The Si_Ga defect in CuGa3As2Te2 (P-4m2) was studied in ML-HSE06 (remark: further charges may be stable), where its transition level above valence band (+1/0) equals 0.9 eV.

Within ML-r²SCAN, Zr2ZnAs (P4/nmm) is found to have a predicted band gap of 0.0 eV.

Within ML-r²SCAN, Hf12Nb7Al12Co (I4mm) is found to have a shear modulus of 73 GPa.

Ag3Cu3P2S8 (P1) was studied in ML-r²SCAN+rVV10, where its mean lattice thermal conductivity with one isotope of each element at 300 K by the Boltzmann equation in r2SCAN equals 0.6 W/(m K).

Within ML-r²SCAN+rVV10 with HSE06 band edges, a film of tetragonal ThOSe(001) on orthorhombic MgGeN2(010) is found to have a valence offset (film less substrate) of 0.8 eV.

Within ML-r²SCAN with HSE06 band edges, the Au2Ga/Ge(111) interface (remark: this method failed a lab check) is found to have an electron barrier of 0.7 eV.

Within ML-HSE06, C on Sb's site in Ga4SbAs3 (P-43m) (remark: further charges may be stable) is found to have a transition level above valence band (0/-1) of 0.0 eV.

Nb5Sn5Te8W2 (P-3) was studied in ML-HSE06, where its predicted band gap equals 0.1 eV.

Within ML-r²SCAN, gallium albite (NaGaSi3O8) is found to have a mean electron effective mass of 0.5 electron masses.

YFe11B (P4/nmm) was studied in ML-r²SCAN, where its bulk modulus equals 140 GPa.

Within ML-r²SCAN, Sr2P3 (Pnna) is found to have a shear modulus of 30 GPa.

Within ML-r²SCAN+rVV10, rhombohedral Bi3Se4(0001) on top of tetragonal Cs2HgO2(001) (remark: this method failed a lab check) is found to have a work of separation of 0.2 J/m².

The F_S defect in Sr4SiTeS (I212121) was studied in ML-r²SCAN with HSE06 band edges (remark: further charges may be stable), where its transition level above valence band (+1/0) equals 1.2 eV.

Within ML-r²SCAN+rVV10, C16H12F3NO4Se (P-1) is found to have a predicted band gap of 3.0 eV.

Zn4Pd5Ca (P4/mmm) was studied in ML-r²SCAN, where its plasma frequency equals 5.7 eV.

Within ML-r²SCAN+D3, a-GeSbSeS (atomic ratio Ge:Sb:Se:S = 5:14:68:13) (remark: a learned potential made the glass) is found to have a formation energy of 0.0 eV/atom.

Within ML-r²SCAN, Ba4BiNbV6O22 (P1) is found to have a bulk modulus of 62 GPa.

a-B10.6Hf9.9Ga9.5Ti6.6O63.3 was studied in ML-r²SCAN+rVV10 (remark: a learned potential made the glass), where its Young's modulus equals 102 GPa.

Within ML-HSE06, the P_O defect in ZnGaON (Pca21) (remark: further charges may be stable) is found to have a transition level above valence band (0/-1) of 1.3 eV.

B21H21OAs (R3) was studied in ML-r²SCAN+rVV10, where its bulk modulus equals 10 GPa.

Within ML-r²SCAN on a learned potential's paths, Va_Sn migration in Sn3C (P-4m2) (path: the easiest) is found to have a migration barrier of 0.7 eV.

amorphous Hf68Al27Ta5 oxide was studied in ML-r²SCAN (remark: a learned potential made the glass), where its static dielectric constant equals 17.

Within ML-r²SCAN+rVV10, monolayer HfS2 on VN(100) is found to have a unrelaxed work of separation of 0.8 J/m².

Within ML-r²SCAN, the (100) facet of ZnGa2S4 (I-4) is found to have an ionization potential of 6.5 eV.

Within ML-HSE06, Cs3CoFe3O8 (P1) is found to have an electronic permittivity of 3.7.

the VSn2/diamond(110) interface was studied in ML-r²SCAN, where its interface energy equals 3.8 J/m².

Within ML-r²SCAN+rVV10, Cs2Ba2GeBiAsAu (Cc) is found to have a hole mass of 1.4 m_e.

Within ML-r²SCAN, Zr7Zn3GaPt4 (Pca21) is found to have a bulk modulus of 141 GPa.

a film of orthorhombic Li2PdO2(001) on cubic Si(111) was studied in ML-r²SCAN+rVV10 with HSE06 band edges, where its valence offset (film less substrate) equals -1.5 eV.

Within ML-r²SCAN+rVV10 with HSE06 band edges, a film of trigonal SrMg2Bi2(0001) on orthorhombic BaTiO3(100), lattice match 4 is found to have a valence offset (film less substrate) of 3.9 eV.

lorándite TlAsS2(001) with a cubic MgPd(110) overlayer was studied in ML-r²SCAN+rVV10 with HSE06 band edges (remark: this method failed a lab check), where its electron barrier equals 0.7 eV.

a SiGe (21.875% Ge)/ZnMgS (37.5% Zn) heterostructure (substrate: Al0.25Ga0.75As(001)) was studied in ML-HSE06+SOC (remark: this method failed a lab check), where its electron barrier from the first layer into the second equals 0.6 eV.